Estimates from a network trained on simulations for known or invented materials (not first-principles results):

* BaSnTeO6 (space group #163), for T = 300 K: ML-DFT-r2SCAN median group speed of heat-conducting phonon modes 2.43 km s⁻¹